Machine-learning estimates, not calculations

The Ni interstitial directly beside the Mn_i defect in diamond cubic Si [Fd-3m] was studied in surrogate HSE06 (remark: shallow levels aren't counted), where its transition level below conduction band (+2/+1) equals 0.84 eV.